Output of a DFT surrogate (not calculations):

According to ML-r2SCAN+rVV10, LaSiTe [#166] (remark: without LO-TO splitting) has a top optical phonon of 382 cm⁻¹. According to ML-r2SCAN meta-GGA, Tl4SrTe3 [P-1] has an electronic permittivity by r2SCAN of 11.2. At the ML-r2SCAN meta-GGA level, a stack with a mixed oxide of scandium (75%) and indium (25%) between amorphous SiO$_2$ and amorphous HfO$_2$ (remark: a learned potential made the glass; this method failed a lab check; the HfO2 is largely crystalline) shows a threshold shift of -0.115 V. According to ML-r2SCAN+rVV10 with HSE06 band edges, a tin vacancy defect in strontium tin telluride (Sr$_5$SnTe$_6$) [#12] (at the allowed chemical potentials that minimize its formation energy) (remark: further charges may be stable) has a formation energy with Fermi level in mid gap of 0.43 eV. According to ML-r2SCAN+rVV10, a palladium(111)/M′-fergusonite-type yttrium tantalate (010) stack (remark: this method failed a lab check) has a work of separation of 0.83 J/m². According to ML-r2SCAN+rVV10 with HSE06 band edges, P63/mmc Cr2AlC(0001) on Pnma YScO3(100) (remark: this method failed a lab check) has an electron barrier of 2.05 eV. At the ML-r2SCAN+rVV10 level, CuGaSi$_2$N$_4$ [#7] shows a predicted band gap of 2.11 eV. At the ML-r2SCAN+rVV10 level, a zirconium ditelluride contact to ML zirconium nitride chloride shows a unrelaxed work of separation of 0.21 J/m². At the ML-r2SCAN meta-GGA level, lutetium magnesium tantalum oxide (LuMg$_6$Ta$_7$O$_{22}$) [#148] shows a predicted band gap of 0.59 eV. At the ML-r2SCAN with hybrid band edges level, 4H-SiC with an a-Ba$_{0.8}$Lu$_{0.2}$O$_{1.1}$ overlayer (remark: a learned potential made the glass; this method failed a lab check) shows an electron barrier of -0.40 eV. At the ML-r2SCAN+rVV10 with HSE06 band edges level, Te on S's site in LiRhS2 [P-3m1] (in the growth that favours it most) (remark: further charges may be stable) shows a formation energy with Fermi level in mid gap of 0.63 eV. At the ML-r2SCAN+rVV10 level, monoclinic yttrium tantalate (010) on a tetragonal potassium tetrachloropalladate(II) (100) substrate (remark: this method failed a lab check) shows a work of separation of 0.23 J/m².